# Predictions of a model fitted to DFT for known or invented materials

formula  space group  system  theory  surface energy [J/m2]
Co2TiSn  Pmma  (011) surface  ML-r2SCAN  1.5
ScRhPtAu  Pmmm  (010) surface  ML-r2SCAN  2.0
Ba2BiInS5 (1 0 0) surface  Cmc21  -  ML-r²SCAN+rVV10  0.8
HfCdB  P-3m1  (10-12) surface  ML-r2SCAN  1.8
Mo3Te (3 1 0) surface  Cmmm  -  ML-r2SCAN  0.8
Ga2SnCl6  R3  (11-20) surface  ML-r²SCAN+rVV10  0.2
GeTa2O7  Ibam  (110) surface  ML-r²SCAN+rVV10  1.1
CaGa2GeN4  I-42m  (110) surface  ML-r2SCAN  1.4